These calculated values have been blurred a little, so none is exact.

Property: strongest segregation energy; system: the Ga impurity in Ni at T = 450 K; approximate r2SCAN value: -0.63 eV.
For the strongest segregation energy of the In impurity in Ru at T = 400 K, approximate r2SCAN yields -1.2 eV.
The table lists the approximate r2SCAN strongest segregation energy for the Ni impurity in Rh at T = 450 K as about -0.7 eV.
The approximate r2SCAN strongest segregation energy for Tc in Mo at 400 K is -1.1 eV.
Our approximate r2SCAN estimate of the strongest segregation energy for the In impurity in Ni at T = 550 K is -0.8 eV.
For the strongest segregation energy for N in Rh at 650 K, the approximate r2SCAN value is -1.6 eV.
When the C impurity in Au at T = 500 K is treated with approximate r2SCAN, the strongest segregation energy is about -0.4 eV.
For the Sb impurity in Ni at T = 600 K, we find the approximate r2SCAN strongest segregation energy to be about -1.14 eV.
For a system consisting of the O impurity in Ta at T = 400 K, the approximate r2SCAN strongest segregation energy is -1.50 eV.
With exchange and correlation described by approximate r2SCAN, the strongest segregation energy for the Hg impurity in Ta at T = 450 K is about -0.5 eV.
In approximate r2SCAN, the strongest segregation energy associated with the Li impurity in Rh at T = 900 K is -0.2 eV.
Based on approximate r2SCAN, the strongest segregation energy for the O impurity in Ag at T = 850 K is estimated at about -0.8 eV.
Using approximate r2SCAN, we find that the strongest segregation energy for the Pb impurity in Ta at T = 700 K is about -0.24 eV.
Property: strongest segregation energy; system: the Cr impurity in Ru at T = 450 K; approximate r2SCAN value: about -0.12 eV.
